Estimated by a model fitted to DFT

{"compound": "Sc2C (01-11) (P-3m1)/Ho (0001) (P6_3/mmc) junction", "method": "estimated r2SCAN+rVV10", "work per unit area to separate the interface into two free surfaces [J/m^2]": 2.4}
{"compound": "NbN (100) (Fm-3m)/Er (0001) (P6_3/mmc) junction", "method": "estimated r2SCAN+rVV10", "work per unit area to separate the interface into two free surfaces [J/m^2]": 3}
{"compound": "MgO (100) (Fm-3m)/MgGeP2 (001) (I-42d) junction", "method": "estimated r2SCAN+rVV10", "work per unit area to separate the interface into two free surfaces [J/m^2]": 0.4}
{"compound": "FeF2 (001) (P4_2/mnm)/Ba2ZrO4 (001) (I4/mmm) junction", "method": "estimated r2SCAN+rVV10", "work per unit area to separate the interface into two free surfaces [J/m^2]": 1.4}
{"compound": "TiAl (101) (P4/mmm)/GdScO3 (100) (Pnma) junction", "method": "estimated r2SCAN+rVV10", "remark": "this method failed a lab check: work of separation", "work per unit area to separate the interface into two free surfaces [J/m^2]": 1.9}
{"compound": "CuAu3 (111) (Pm-3m)/MgWO4 (110) (P2/c) junction", "method": "estimated r2SCAN+rVV10", "remark": "this method failed a lab check: work of separation", "work per unit area to separate the interface into two free surfaces [J/m^2]": 0.6}
{"compound": "NiAl (110) (Pm-3m)/Ti2AlN (0001) (P6_3/mmc) junction", "method": "estimated r2SCAN+rVV10", "work per unit area to separate the interface into two free surfaces [J/m^2]": 4.4}
{"compound": "P63/mmc Ho(10-10) on R-3m NaErS2(0001)", "method": "estimated r2SCAN+rVV10", "remark": "this method failed a lab check: work of separation", "work per unit area to separate the interface into two free surfaces [J/m^2]": 1.3}
{"compound": "Ti5Te4 (100) (I4/m)/CdTe (110) (F-43m) junction", "method": "estimated r2SCAN+rVV10", "remark": "this method failed a lab check: work of separation", "work per unit area to separate the interface into two free surfaces [J/m^2]": 0.2}
{"compound": "Ti5Te4 (100) (I4/m)/Cr (111) (Im-3m) junction", "method": "estimated r2SCAN+rVV10", "work per unit area to separate the interface into two free surfaces [J/m^2]": 1.8}
{"compound": "PtSb (10-10) (P6_3/mmc)/Cu (100) (Fm-3m) junction", "method": "estimated r2SCAN+rVV10", "work per unit area to separate the interface into two free surfaces [J/m^2]": 2}
{"compound": "TiAl (001) (P4/mmm)/NiSi (001) (Pnma) junction", "method": "estimated r2SCAN+rVV10", "work per unit area to separate the interface into two free surfaces [J/m^2]": 4.7}
{"compound": "Sr3P4 (010) (Fdd2)/CaGe2O5 (10-1) (P-1) junction", "method": "estimated r2SCAN+rVV10", "work per unit area to separate the interface into two free surfaces [J/m^2]": 1.3}
{"compound": "ZrGe2 (010) (Cmcm)/BaB2Se6 (001) (Cmce) junction", "method": "estimated r2SCAN+rVV10", "remark": "this method failed a lab check: work of separation", "work per unit area to separate the interface into two free surfaces [J/m^2]": 1.5}
{"compound": "Yb (100) (Fm-3m)/Ga2O3 (100) (C2/m) junction", "method": "estimated r2SCAN+rVV10", "remark": "this method failed a lab check: work of separation", "work per unit area to separate the interface into two free surfaces [J/m^2]": 1.4}
{"compound": "Ni3Sn4 (001) (C2/m)/Pt2Si3 (10-10) (P6_3/mmc) junction", "method": "estimated r2SCAN+rVV10", "work per unit area to separate the interface into two free surfaces [J/m^2]": 2}
{"compound": "MnPt (001) (P4/mmm)/CuInO2 (01-12) (R-3m) junction", "method": "estimated r2SCAN+rVV10", "remark": "this method failed a lab check: work of separation", "work per unit area to separate the interface into two free surfaces [J/m^2]": 2.1}
{"compound": "YPtSb (110) (F-43m)/CdZnTe2 (100) (P-4m2) [zincblende (110)] junction", "method": "estimated r2SCAN+rVV10", "work per unit area to separate the interface into two free surfaces [J/m^2]": 1.3}
{"compound": "Ti2C (110) (Fd-3m)/RuAl (110) (Pm-3m) junction", "method": "estimated r2SCAN+rVV10", "work per unit area to separate the interface into two free surfaces [J/m^2]": 4.2}
{"compound": "PtSn2 (110) (Fm-3m)/Pt5Se4 (001) (P2_1/c) junction", "method": "estimated r2SCAN+rVV10", "work per unit area to separate the interface into two free surfaces [J/m^2]": 1.3}
{"compound": "V3Sn (100) (Pm-3n)/BaNiF6 (10-10) (R-3m) junction", "method": "estimated r2SCAN+rVV10", "remark": "this method failed a lab check: work of separation", "work per unit area to separate the interface into two free surfaces [J/m^2]": 3.2}
{"compound": "MoO2 (100) (P4_2/mnm)/In4Sn3O12 (001) (P-1) junction", "method": "estimated r2SCAN+rVV10", "remark": "this method failed a lab check: work of separation", "work per unit area to separate the interface into two free surfaces [J/m^2]": 1.9}
{"compound": "Al (001) on a NiSi (011) (MnP type) substrate", "method": "estimated r2SCAN+rVV10", "remark": "this method has passed no lab check, and failed one on pairs that react", "reversible work per unit area to separate the interface into two free surfaces [J/m^2]": 2.4}
{"compound": "TbHg (110) (Pm-3m)/SnF3 (110) (Fm-3m) junction", "method": "estimated r2SCAN+rVV10", "remark": "this method failed a lab check: work of separation", "work per unit area to separate the interface into two free surfaces [J/m^2]": 2.8}
{"compound": "YAg (110) (Pm-3m)/Ba2ZrS4 (001) (I4/mmm) junction", "method": "estimated r2SCAN+rVV10", "remark": "this method failed a lab check: work of separation", "work per unit area to separate the interface into two free surfaces [J/m^2]": 1.2}
{"compound": "Sc (0001) on a LiGaO2 (100) (β-NaFeO2 type) substrate", "method": "estimated r2SCAN+rVV10", "remark": "this method failed a lab check: a work of adhesion's change between two substrates", "reversible work per unit area to separate the interface into two free surfaces [J/m^2]": 3}
{"compound": "Nb2O5 (001) (C2/c)/GdVO4 (100) (I4_1/amd) junction", "method": "estimated r2SCAN+rVV10", "work per unit area to separate the interface into two free surfaces [J/m^2]": 1.3}
{"compound": "Ga (010) on a SrHfO3 (001) (orthorhombic perovskite type) substrate", "method": "estimated r2SCAN+rVV10", "remark": "this method failed a lab check: a work of adhesion's change between two substrates", "reversible work per unit area to separate the interface into two free surfaces [J/m^2]": 1.2}
{"compound": "W (100) (Im-3m)/CuInTe2 (001) (I-42d) junction", "method": "estimated r2SCAN+rVV10", "remark": "this method failed a lab check: work of separation", "work per unit area to separate the interface into two free surfaces [J/m^2]": 2.5}
{"compound": "MgBe2N2 (10-11) (P-3m1)/LaCuOS (001) (P4/nmm) junction", "method": "estimated r2SCAN+rVV10", "work per unit area to separate the interface into two free surfaces [J/m^2]": 1.1}
{"compound": "Al (001) on a N-terminated Ta2N (−12−11) (ε-Fe2N type) substrate", "method": "estimated r2SCAN+rVV10", "remark": "this method has passed no lab check, and failed one on pairs that react", "reversible work per unit area to separate the interface into two free surfaces [J/m^2]": 2.7}
{"compound": "Ho (0001) (P6_3/mmc)/KTbS2 (10-14) (R-3m) junction", "method": "estimated r2SCAN+rVV10", "remark": "this method failed a lab check: work of separation", "work per unit area to separate the interface into two free surfaces [J/m^2]": 1.6}